Predictions of a model fitted to DFT for known or invented materials (not calculations)

Task: estimate the ML-r2SCAN+rVV10 result for Ca2CdTeO6 (Fm-3m).
Answer: shear modulus G 52 GPa

Q: What does ML-r2SCAN give for Ac3Co4GaN6Y6 (P1)?
A: The shear modulus G is 53 GPa.

Task: estimate the ML-r2SCAN result for IrSnSrZn2 (P4_2nm).
Answer: shear modulus G 24.0 GPa

Q: What does ML-r2SCAN give for Pd2Rh3Y3Zn (Amm2)?
A: The shear modulus G is 39.6 GPa.

Q: What does ML-r2SCAN+rVV10 give for Hg8Cd3MgSe12 (P1)?
A: The shear modulus G is 13.1 GPa.

Q: What does ML-r2SCAN+rVV10 give for AgNRb2 (Cmcm)?
A: The shear modulus G is 10.7 GPa.

Q: What does ML-r2SCAN+rVV10 give for NpRb2Se4Sn (P2/m)?
A: The shear modulus G is 19.5 GPa.

Task: estimate the ML-r2SCAN result for Cu2N2NiPtZr2 (P-4m2).
Answer: shear modulus G 67 GPa